{"compound": "Fd-3m TiW(110) [bcc (110)] on P42/mnm TiO2(100)", "method": "ML-r2SCAN+rVV10", "remark": "this method failed a lab check", "work of separation [J/m²]": 2.76}
{"compound": "I4/mmm Ba2ZrS4(101) on top of P63/mmc Ru(0001)", "method": "ML-r2SCAN+rVV10", "remark": "this method failed a lab check", "work of separation [J/m²]": 1.90}
{"compound": "Fm-3m ThP(100) on top of Pnma TiSi(001)", "method": "ML-r2SCAN+rVV10", "remark": "this method failed a lab check", "work of separation [J/m²]": 1.88}
{"compound": "Fm-3m HfO2(111) on top of P213 PdGa(100)", "method": "ML-r2SCAN+rVV10", "remark": "this method failed a lab check", "work of separation [J/m²]": 0.87}
{"compound": "I41/a CaZnF4(101) on top of P63/mmc Ho(10-11), fit 3", "method": "ML-r2SCAN+rVV10", "remark": "this method failed a lab check", "work of separation [J/m²]": 3.15}
{"compound": "P63mc BeO(11-20) on top of C2/m TaAs2(10-1), fit 2", "method": "ML-r2SCAN+rVV10", "remark": "this method failed a lab check", "work of separation [J/m²]": 0.36}
{"compound": "Pm-3m YB6(111) on top of R-3m NaInSe2(10-14)", "method": "ML-r2SCAN+rVV10", "remark": "this method failed a lab check", "work of separation [J/m²]": 0.60}
{"compound": "Pnma PdGe(101) on top of Pnma AgGe(101), fit 3", "method": "ML-r2SCAN+rVV10", "remark": "this method failed a lab check", "work of separation [J/m²]": 2.04}
{"compound": "P42/nmc ZrO2(001) on top of F-43m AlP(110)", "method": "ML-r2SCAN+rVV10", "remark": "this method failed a lab check", "work of separation [J/m²]": 1.35}
{"compound": "Cmcm V2B3(111) on top of R-3m RbSmSe2(0001)", "method": "ML-r2SCAN+rVV10", "remark": "this method failed a lab check", "work of separation [J/m²]": 0.36}
{"compound": "Fm-3m Al(100) on top of R-3 CaPdF6(01-12)", "method": "ML-r2SCAN+rVV10", "remark": "this method failed a lab check", "work of separation [J/m²]": 5.80}
{"compound": "P63/mmc La(0001) on top of Fm-3m TiN(100)", "method": "ML-r2SCAN+rVV10", "remark": "this method failed a lab check", "work of separation [J/m²]": 1.89}
{"compound": "Fm-3m NaF(100) on top of P-4m2 HgCdTe2(112) [zincblende (110)]", "method": "ML-r2SCAN+rVV10", "remark": "this method failed a lab check", "work of separation [J/m²]": 0.18}
{"compound": "Pm-3m TmIn3(111) on top of Fm-3m SrO(100)", "method": "ML-r2SCAN+rVV10", "remark": "this method failed a lab check", "work of separation [J/m²]": 0.85}
{"compound": "Fm-3m Pt(100) on top of I41md NbP(101), fit 4", "method": "ML-r2SCAN+rVV10", "remark": "this method failed a lab check", "work of separation [J/m²]": 4.41}
{"compound": "R-3c InF3(10-14) on I41/amd BaCu2O2(001)", "method": "ML-r2SCAN+rVV10", "remark": "this method failed a lab check", "work of separation [J/m²]": 1.35}